Estimated by a model fitted to DFT

polar orthorhombic HfO2, interstitial O atom directly beside Mg at a site normally held by Hf by ML-HSE06 → binding energy (positive if they attract) (between neutral defects) 1.59 eV
α-Al2O3, Y on Al's site next to interstitial F by ML-predicted HSE06 (remark: shallow levels aren't counted) → thermodynamic 0/-1 level above the valence band 1.88 eV
SiC (F-43m), N(C) diffusing via V(C) in charge state 0, 3C by estimated r2SCAN → long-range migration barrier 3.88 eV